## RuSiO6 [P-3], (10-14) surface
an ML model of the study of adsorption in HSE06+D4 (starting from r2SCAN's structures) results
adsorption energy of H by HSE06+D4: -1.87 eV

## TiZn [P4/nmm], (102) surface
ML-BEEF-vdW, on RPBE's structures results
adsorption energy of H by BEEF-vdW: -0.86 eV